# Predictions of a model fitted to DFT for possibly hypothetical materials (not calculations)

- ScHf3Al12 (P4mm): ML-r2SCAN plasma frequency 4.41 eV
- YZn4Ge2 (#125): ML-r2SCAN plasma frequency 4.49 eV
- Mn4MoRh5 (#62): ML-r2SCAN plasma frequency 3.05 eV
- Ni5As (#38): ML-r2SCAN plasma frequency 3.45 eV
- Ti2NiCo4GeB2 (P2/m): ML-r2SCAN plasma frequency 2.27 eV
- TiMn3Ga4 (Fm-3m): ML-r2SCAN plasma frequency 3.89 eV
- Sr2Pt3AgGe4 (#115): ML-r2SCAN plasma frequency 4.70 eV
- Ca2CuIn3 (Pmm2): ML-r2SCAN plasma frequency 5.01 eV
- Hf8MnPd3 (#123): ML-r2SCAN, from the Fermi surface mean plasma frequency 3.65 eV
- Th2HfN (#166): ML-r2SCAN plasma energy in r2SCAN 4.31 eV
- Mg14Al13Fe6Cu7Ni21 (#187): ML-r2SCAN plasma frequency 2.81 eV
- SrLa2Al2In6 (P4/mmm): ML-r2SCAN plasma frequency 4.60 eV
- CaAl12Pd2Rh10Au8 (#8): ML-r2SCAN plasma frequency 3.86 eV
- Cr2TiSe4 (Cm): ML-r2SCAN plasma frequency 0.86 eV
- SrSn2Sb (#123): ML-r2SCAN+rVV10 plasma frequency 6.76 eV
- YRhGa (Pnma): ML-r2SCAN plasma frequency 3.73 eV
- Sr3Al2NbO9 (#38): ML-r2SCAN plasma frequency 1.48 eV
- Sr2ZnP (#38): ML-r2SCAN+rVV10 plasma frequency 2.33 eV
- Al3Ga2Co2OsPd13 (P-3m1): ML-r2SCAN plasma frequency 3.31 eV
- Ti5Ag (#123): ML-r2SCAN plasma frequency 2.90 eV
- SrLa3Cu12Sn2 (#123): ML-r2SCAN plasma frequency 3.38 eV
- LaCo4Ni (#226): an ML model of the bands' velocities (r2SCAN, with PBEsol's spin-orbit correction) plasma energy in r2SCAN 3.19 eV
- TiCrRe6N12 (#193): ML-r2SCAN plasma frequency 1.56 eV
- SrIn2Ge2 (#139): ML-r2SCAN plasma frequency 4.93 eV
- YMg5Co2 (#71): ML-r2SCAN plasma frequency 3.48 eV
- Sc5Pb3 (#140): ML-r2SCAN plasma frequency 1.66 eV
- La6Si3Ir4Pd3 (#2): ML-r2SCAN plasma frequency 2.04 eV
- In5Zr2N2 (#156): ML-r2SCAN plasma frequency 4.67 eV
- Sr7Al18Zn4IrPd2 (#156): ML-r2SCAN plasma frequency 3.12 eV
- Y3RhAl3Ge2 (#189): ML-r2SCAN plasma frequency 2.81 eV
- LaMg2Ag4 (#139): ML-r2SCAN plasma frequency 4.53 eV
- Sr18ZnCo2Pt3Rh6 (#194): ML-r2SCAN plasma frequency 1.51 eV